ML estimates for real and hypothetical materials (not calculations):

[ML-RPBE] NiAl2S4 (Imma), (110) surface: adsorption energy of C by RPBE = 4.07 eV
[ML-RPBE] Eu2ZnSr3 (Pmm2), (110) surface: adsorption energy of Cl by RPBE = -2.83 eV
[an ML model of the study of adsorption in HSE06+D4 (starting from r²SCAN's structures)] TiFeSb (Pnma), (010) surface: adsorption energy of F by HSE06+D4 = -2.12 eV
[ML-RPBE] ScIn5O4 (P4mm), (110) surface: adsorption energy of O by RPBE = 0.38 eV
[an ML model of the study of adsorption in HSE06 (starting from r²SCAN's structures)] Hf3Sn2Ge3 (P63/mcm), (0001) surface: adsorption energy of O by HSE06 = 0.24 eV
[ML-DFT (r2SCAN)] Sc4Ti2BeFe2Ni2Pd (Pm), (110) surface: adsorption energy of H by r2SCAN = -1.08 eV
[ML-RPBE] MgRhSb (Pnma), (001) surface: adsorption energy of H by RPBE = -0.16 eV
[ML-DFT (r2SCAN)] LaMn2AuSe2O12 (P-1), (001) surface: adsorption energy of NO by r2SCAN = 2.24 eV
[ML-RPBE] Hf3CN2 (P-3m1), (10-12) surface: adsorption energy of O by RPBE = -0.95 eV
[ML-RPBE] Na5Nb4Bi12Te12O4 (Cm), (010) surface: adsorption energy of H by RPBE = -0.19 eV
[ML-RPBE] La2MgRh4Al (I4/mmm), (100) surface: adsorption energy of C by RPBE = 2.00 eV
[ML-DFT (r2SCAN)] YMg4Ge2 (P42/mnm), (110) surface: adsorption energy of N by r2SCAN = -1.31 eV
[ML-RPBE] Mg4Y3Al (I4/mmm), (112) surface: adsorption energy of COOH by RPBE = -2.24 eV
[an ML model of the study of adsorption in HSE06 (starting from r²SCAN's structures)] KNaVMoO6 (P4/nmm), (001) surface: adsorption energy of NH3 by HSE06 = -0.64 eV
[an ML model of the study of adsorption in HSE06 (starting from r²SCAN's structures)] Ti6PtSn (Pm-3), (210) surface: adsorption energy of H by HSE06 = -1.27 eV
[ML-RPBE] MgSnN (C2/m), (20-1) surface: adsorption energy of OH by RPBE = -0.71 eV
[an ML model of the study of adsorption in HSE06 (starting from r²SCAN's structures)] Cu2LaAs (Fm-3m), (110) surface: adsorption energy of NH3 by HSE06 = -0.74 eV
[ML-RPBE] VCr5Ni6PdPt3 (P-6m2), (10-11) surface: adsorption energy of H by RPBE = -0.58 eV
[ML-DFT (r2SCAN)] BaSc8Cu3O16 (Fd-3m), (100) surface: adsorption energy of H by r2SCAN = -1.55 eV
[ML-BEEF-vdW, on RPBE's structures] Nb3Ru3C (Fd-3m), (111) surface: adsorption energy of H by BEEF-vdW = -0.87 eV
[ML-RPBE] GdIrO2 (Cmcm), (110) surface: adsorption energy of OH by RPBE = -0.30 eV
[ML-RPBE] PrCo5N2 (Immm), (103) surface: adsorption energy of H by RPBE = -0.58 eV
[an ML model of the study of adsorption in HSE06 (starting from r²SCAN's structures)] Ca3Al4Si6 (P-3m1), (01-12) surface: adsorption energy of N by HSE06 = -0.66 eV
[ML-RPBE] Hf2GeSi3 (I-4m2), (112) surface: adsorption energy of C by RPBE = 2.31 eV